Q: What does ML-DFT (r2SCAN) give for the dilute limit of Au doping in Ti (titanium) [#194]?
A: The dissolution energy from the elemental solute is -0.86 eV.